## non-crystalline SiSrTiOx (Si:Sr:Ti = 56:30:14)
an ML model of a learned potential results
mass per unit volume: 3.2 g cm⁻³

## SbAsS3 (Cmc21)
ML-HSE06 results
electronic contribution to the dielectric constant: 11

## non-crystalline silicon tin oxide (Si0.97Sn0.03O2)
ML-r²SCAN with HSE06's shift results
remark: a learned potential made the glass; this method failed a lab check
estimated Tauc band gap: 6.3 eV

## Ru3Ba in contact with amorphous Al2O3
ML-r²SCAN results
remark: a learned potential made the glass
unrelaxed W_sep: 1.6 J/m2